Machine-learning estimates, not calculations

1. HfZrO4 (Pc), interstitial K beside Al in place of one Zr atom, an ordered alloy: ML-HSE06 (remark: shallow levels aren't counted) +1/0 level, VBM-referenced 0.77 eV
2. β-Ga2O3 (C2/m), C_Ga-Ca_Ga complex: estimated HSE06 (remark: shallow levels aren't counted) ε(+1/0) referenced to the valence band edge 0.97 eV
3. beta-Si$_3$N$_4$ (P6$_3$/m), complex of an interstitial H atom and an interstitial vanadium atom: ML-estimated DFT-HSE06 binding energy (positive if they attract) (H_i(-1) + vanadium_i(+1) → H_i–vanadium_i(0)) 1.94 eV
4. wurtzite AlN, Cl_N-V_Al complex: estimated HSE06 binding energy for Cl_N(+2) + v_Al(-1) → Cl_N–v_Al(+1) 3.56 eV
5. α-Al2O3, first-neighbour pair formed by the Al-on-O substitution and Sn on the Al sublattice: estimated HSE06 E_B (neutral) 3.58 eV
6. zinc-blende CdTe (F-43m), first-neighbour pair formed by one K atom in an interstitial position and the Sn_Cd substitutional defect: ML-estimated HSE06 binding energy in the neutral charge state 0.23 eV
7. diamond cubic Si (Fd-3m), palladium on the silicon site next to a nickel atom at an interstitial site: ML-predicted HSE06 binding energy of the 0 complex 0.5 eV
8. wurtzite GaN (P63mc), complex of B at a site normally held by Ga and a single Hf atom replacing Ga at nearest-neighbour separation: ML-HSE06 binding energy (Fermi level at the conduction band's bottom) 0.16 eV
9. monoclinic HfO2 (P21/c), B_Hf-C_Hf complex: ML-HSE06 (remark: shallow levels aren't counted) 0/-1 charge-state transition energy above the VBM 1.29 eV
10. monoclinic ZrO2 (P21/c), Nb on Zr's site next to Te on O's site: ML-estimated HSE06 fixed-charge binding energy (q = -1) 0.68 eV
11. α-quartz SiO2, single Na interstitial in the first coordination shell of one Mg atom in place of a host Si atom: ML-predicted HSE06 equilibrium binding energy at the conduction band's bottom 0.59 eV
12. zinc-blende BAs, Ti_i [+2]: ML-predicted r2SCAN long-range migration barrier 2.65 eV